Formula & Space group & Case & Theory & Remark & Result \\
\hline
Au$_8$HgAg$_3$Zn$_8$ & C2/m & - & ML-r2SCAN+rVV10 & - & plasma energy ħω_p 6.96 eV \\
SnGeSe2 & Pmc21 & (010) surface & ML-r2SCAN+rVV10 & - & E$_{vac}$ − E$_{VBM}$ 4.74 eV \\
(103) Nb$_2$LaCd$_2$O$_7$ surface & I4/mmm & - & ML-DFT (r2SCAN) & - & specific surface energy 0.82 J m⁻² \\
R-3m Bi(0001) on P63mc ZnS(10-10) [4H polytype] & - & - & ML-r2SCAN+rVV10 & this method failed a lab check & interfacial work of separation 0.36 J m⁻² \\
monolayer HfS2 on Sb(01-12) & - & - & ML-r2SCAN+rVV10 & - & unrelaxed interfacial cleavage energy 0.34 J m⁻² \\
cubic Li$_3$Sb (100) on tetragonal Ga$_2$AsP (100) [zincblende (110)] & - & - & ML-r2SCAN+rVV10 with HSE06 band edges & - & valence band offset (film relative to the substrate) 0.61 eV \\
SnNb$_2$N & F-43m & - & ML-DFT-PBEsol & - & G 35.9 GPa \\
AgLaBaTeS$_2$ & Cmcm & - & ML-DFT (r2SCAN) & - & r2SCAN-calculated ε$_{inf}$ 6.04 \\